Predictions of a model fitted to DFT for materials that may not exist (not simulated directly)

Task: estimate the ML-HSE06 result for BaMg4Se2S3 (No. 194).
Answer: static εr 13